# Machine-learning estimates for known or invented materials

[ML-DFT-HSE06] tetragonal SrGd4ON4 [I4/mmm]: estimated E_g^SOC = 1.03 eV
[ML-r2SCAN shifted to the HSE06 gap] monoclinic La3GaTe6 [C2/c]: estimated onset energy in excess of the band gap E_g = 0.318 eV
[ML-r2SCAN+rVV10] tetragonal AuSiTeSe [P4mm]: reflectance at the dip = 33.5 %
[ML-DFT-r2SCAN] rhombohedral SrAuAl4Ge2 [R-3m]: unscreened free-electron (Drude) plasma energy = 3.41 eV
[ML-r2SCANh] monoclinic SrGd4BeO8 [Pc]: estimated E_g^dir = 5.01 eV
[ML-r2SCAN+rVV10 and r2SCAN] tetragonal ZnAl2SnAs4 [I-4]: Fröhlich coupling constant α for electrons = 0.112
[ML-r2SCAN+rVV10 with HSE06 band edges] KF(100) [Fm-3m]/CaZn2As2(0001) [P-3m1] heterojunction: ΔE_c (KF relative to CaZn2As2) = 1.85 eV
[ML-DFT-r2SCAN] NiPdGa [P4/nmm]: LSPR quality factor −ε′/ε″ (λ = 633 nm) = 0.16